Rough figures, taken from calculations and perturbed at random.

Applied to the W–vacancy pair moving on the Ta sublattice in WC-type TaN (#187), approximate r²SCAN gives the upper bound for the barrier height of long-range 3-D migration as 4.58 eV.
For the (+2/+3) triple donor level above the valence band for Ti<sub>Mg</sub>-H<sub>i</sub> in MgO (#225), the approximate PBE0 value is 2.69 eV.
Turning to Fe migration by the vacancy mechanism in In2O3 (Ia-3, bixbyite, on In's site, paired with a vacancy of In, charge -3, unpaired electrons: 5), the approximate r²SCAN maximum saddle-point energy of jumps in which the solute moves amounts to 1.3 eV.
The short answer is that the approximate HSE06 maximum saddle-point energy of jumps in which the solute moves for the B–vacancy pair moving on the Ga sublattice in zinc-blende GaP (#216, 3- charge state) (remark: The lowest form's or the saddle's largest moves, in the smaller cell and then in HSE06, add up to over 0.8 Å, so HSE06's value is less sure) is 3.7 eV.
Within approximate HSE06, the metastable (+1/+2) double donor level below the conduction band for C on O's site next to Ga on Si's site in alpha-quartz SiO2 (P3221) (remark: C_O–Ga_Si(+1) has rearranged away from the named sites; C_O–Ga_Si can rearrange into a lower defect) comes to about 6.39 eV.
Based on approximate HSE06, the dopant energy at the interface relative to that in bulk GaN for Fe in place of Al or Ga at the interface of AlN on GaN(0001) (2.85×10¹⁴ per cm²) is estimated at about 0.03 eV.
For the interface between Ag(111) and rutile-structured GeO<sub>2</sub>(100) (remark: this method failed a lab check: a work of adhesion's change between two substrates), the interfacial work of separation at the approximate r²SCAN+rVV10 level of theory is about 0.87 J/m^2.
Our approximate r²SCAN+rVV10 with HSE06 band edges estimate of the valence-band edge of Cu<sub>2</sub>O above that of SnS for Cu<sub>2</sub>O(110) on a SnS(100) substrate is about -0.53 eV.
Estimated E<sub>bind</sub> (positive means attraction) for neutral defects for Be on Al's site next to a vacancy of Al in wurtzite AlN (P63mc) (remark: Be_Al–v_Al can rearrange into a lower defect; v_Al can rearrange into a lower defect) (approximate HSE06): about 0.6 eV.
[approximate r²SCAN] The E<sub>bind</sub> (positive means attraction) for Sc<sub>Hf</sub><sup>-1</sup> + Ta<sub>Hf</sub><sup>+1</sup> -> (Sc<sub>Hf</sub>–Ta<sub>Hf</sub>)<sup>0</sup> for Sc<sub>Hf</sub>-Ta<sub>Hf</sub> in HfZrO<sub>4</sub> (#7, modeled as an ordered alloy) is 0.31 eV.
Next is H<sub>i</sub>-O<sub>i</sub> in baddeleyite (ZrO<sub>2</sub>), where approximate PBE0 puts the (+1/+2) double donor level above the valence band at about 1.1 eV.
If you need the (+2/+3) triple donor level above the valence band for Ti<sub>Hf</sub>-N<sub>i</sub> in baddeleyite-type HfO<sub>2</sub> (remark: Ti_Hf–N_i can rearrange into a lower defect), approximate HSE06 gives 1.3 eV.
Method: approximate HSE06; property: dopant energy at the interface relative to that in bulk Si<sub>0.75</sub>Ge<sub>0.25</sub>; structure: the H interstitial at the interface between Si<sub>0.75</sub>Ge<sub>0.25</sub> and the Si(110) substrate (impurity sheet density 1.19×10¹⁴ cm⁻²) (remark: the alloy is an ordered stand-in); value: about 0.0 eV.
The entry for C<sub>Si</sub>-Va<sub>Si</sub> in diamond cubic Si records the approximate r²SCAN (-2/-1) double acceptor level above the valence band as 1.08 eV.
At the approximate HSE06 level, the three-dimensional migration energy for interstitial La (La<sub>i</sub>) diffusion in wurtzite ZnO (#186, 3+ charge state) (remark: In r2SCAN a form with the displaced host atom further from the guest, or the host further rearranged, lies up to 0.5 eV below the lowest compact form) is 1.10 eV.
We report the approximate r²SCAN+rVV10 with HSE06 band edges valence-band edge of InSe above that of MgI<sub>2</sub> for monolayer MgI<sub>2</sub> stacked on monolayer InSe (remark: this method failed a lab check: barrier for holes) as about 0.2 eV.
